Machine-learning estimates, not calculations

tetragonal Fe2B(001)/orthorhombic CuSe2(010) interface by ML-estimated r2SCAN+rVV10 -> interface separation energy 2.58 J/m^2
cubic ScNi2(110)/SiO2(100) [P4_12_12] interface by ML-estimated r2SCAN+rVV10 (remark: this method failed a lab check: work of separation) -> interface separation energy 3.45 J/m^2
orthorhombic K2PtS2(001)/orthorhombic Sb2Se3(101) interface by ML-estimated r2SCAN+rVV10 -> interface separation energy 0.26 J/m^2
orthorhombic NiB(110)/trigonal BaMg2Bi2(10-11) interface by ML-estimated r2SCAN+rVV10 (remark: this method failed a lab check: work of separation) -> interface separation energy 1.68 J/m^2
hexagonal WC(10-10)/cubic PbF2(111) interface by ML-estimated r2SCAN+rVV10 (remark: this method failed a lab check: work of separation) -> interface separation energy 0.73 J/m^2
hexagonal C(0001)/cubic TmIn3(111) interface by ML-estimated r2SCAN+rVV10 -> interface separation energy 0.46 J/m^2
orthorhombic YSi(001)/monoclinic CoGe(110) interface by ML-estimated r2SCAN+rVV10 -> interface separation energy 2.66 J/m^2
hexagonal Mg(0001)/tetragonal Pb2ZrTiO6(100) [perovskite (110)] interface by ML-estimated r2SCAN+rVV10 (remark: this method failed a lab check: work of separation) -> interface separation energy 1.8 J/m^2
P63/mmc V2GaC(0001) on I4/mcm Ta2B(101) by ML-estimated r2SCAN+rVV10 -> interface separation energy 4.89 J/m^2
cubic Fe(100)/monoclinic As2Te3(001) interface by ML-estimated r2SCAN+rVV10 (remark: this method failed a lab check: work of separation) -> interface separation energy 2.46 J/m^2
Fm-3m Ni(110) on Fm-3m Co(100) by ML-estimated r2SCAN+rVV10 -> interface separation energy 4.49 J/m^2
monoclinic TaSe3(001)/cubic ScPt(110) interface by ML-estimated r2SCAN+rVV10 -> interface separation energy 1.6 J/m^2
Fm-3m Cu(100) on P-31c Ti3O(10-11) by ML-estimated r2SCAN+rVV10 -> interface separation energy 3.52 J/m^2
cubic Ac(100)/hexagonal Ru2B3(10-11) interface by ML-estimated r2SCAN+rVV10 -> interface separation energy 3.08 J/m^2
CuPd(110) on LiGaO2(010) (β-NaFeO2 structure) by ML-estimated r2SCAN+rVV10 (remark: this method failed a lab check: a work of adhesion's change between two substrates) -> work of interfacial separation per unit area 1.44 J/m^2
cubic ScPt(110)/tetragonal CaGeN2(001) interface by ML-estimated r2SCAN+rVV10 (remark: this method failed a lab check: work of separation) -> interface separation energy 2.48 J/m^2
Cmc21 Ag2GeS3(110) on Cmcm CaSO4(100) by ML-estimated r2SCAN+rVV10 -> interface separation energy 0.29 J/m^2
cubic CoGa(110)/trigonal PtTe2(0001) interface by ML-estimated r2SCAN+rVV10 -> interface separation energy 1.11 J/m^2
cubic ThO2(111)/orthorhombic SrGa2Te4(010) interface by ML-estimated r2SCAN+rVV10 -> interface separation energy 0.46 J/m^2
tetragonal In(001)/trigonal Sb2Te(0001) interface by ML-estimated r2SCAN+rVV10 -> interface separation energy 0.5 J/m^2
rhombohedral SrSn2As2(0001)/cubic Th(111) interface by ML-estimated r2SCAN+rVV10 -> interface separation energy 1.29 J/m^2
P63/mmc PtSb(10-10) on Pm-3m ZrRu(111) by ML-estimated r2SCAN+rVV10 -> interface separation energy 3.3 J/m^2
Re(0001) on W2B(101) (CuAl2 structure) by ML-estimated r2SCAN+rVV10 (remark: this method has passed no lab check, and failed one on pairs that react) -> work of interfacial separation per unit area 5.49 J/m^2
rhombohedral PtTe(0001)/orthorhombic YF3(101) interface by ML-estimated r2SCAN+rVV10 (remark: this method failed a lab check: work of separation) -> interface separation energy 0.28 J/m^2
orthorhombic KO(111)/orthorhombic RuAl2(001) interface by ML-estimated r2SCAN+rVV10 -> interface separation energy 0.57 J/m^2
monoclinic BiO2(100)/orthorhombic AlGaN2(100) [wurtzite (11-20)] interface by ML-estimated r2SCAN+rVV10 -> interface separation energy 1.72 J/m^2
rhombohedral Ti5Al2C3(0001)/tetragonal MoSi2(110) interface by ML-estimated r2SCAN+rVV10 -> interface separation energy 4.66 J/m^2
Im-3m W(111) on P-3m1 CaCd2P2(10-11) by ML-estimated r2SCAN+rVV10 (remark: this method failed a lab check: work of separation) -> interface separation energy 2.85 J/m^2
cubic LaH2(111)/tetragonal ZrH2(112) interface by ML-estimated r2SCAN+rVV10 -> interface separation energy 1.72 J/m^2
cubic Na(110)/cubic BaF2(111) interface by ML-estimated r2SCAN+rVV10 (remark: this method failed a lab check: work of separation) -> interface separation energy 0.27 J/m^2
orthorhombic P2O5(100)/cubic CdS(110) interface by ML-estimated r2SCAN+rVV10 -> interface separation energy 0.19 J/m^2
cubic ThGe(100)/cubic NdTe(100) interface by ML-estimated r2SCAN+rVV10 -> interface separation energy 1.61 J/m^2